Learned estimates of DFT results for possibly hypothetical materials (not calculations).

formula & space group & method & elastic stiffness constant C66 [GPa] \\
\hline
Cl₈EuGa₂ & P2/c & ML-r2SCAN+rVV10 & 6.0 \\
Sr3GeO5 & P4/ncc & ML-r2SCAN+U & 43.0 \\
CoCr₄MgO₈ & Pmn2₁ & ML-r2SCAN+U & 73.8 \\
GaZnZr₃ & P2₁/m & ML-DFT (r2SCAN) & 58.0 \\
MgS₃SrZn & Cmcm & ML-DFT (r2SCAN) & 34.7 \\
ScZr2Pt2 & Cmcm & ML-DFT (r2SCAN) & 50.3 \\
Pd8PbH4 & I4/mmm & ML-DFT (r2SCAN) & 37.5 \\
Ir₃PSr & P4/nmm & ML-DFT (r2SCAN) & 120.7 \\
AgCsS₃Te & P2₁/m & ML-DFT (r2SCAN) & 11.5 \\
La₂NiPtY₄ & Amm2 & ML-DFT (r2SCAN) & 25.9 \\
As₄Fe₂Pt₂Zr₃ & Pm & ML-DFT (r2SCAN) & 63.6 \\
AgPt₂ & I4/mmm & ML-DFT (r2SCAN) & 43.4 \\
AsCaMnO₆Y & Pc & ML-r2SCAN+U & 73.3 \\
MgNiPt2 & P4/mmm & ML-DFT (r2SCAN) & 107.0 \\
Ge₆Ir₄Zn & I4̄2m & ML-DFT (r2SCAN) & 57.3 \\
O₃Ta & Aea2 & ML-DFT (r2SCAN) & 63.2 \\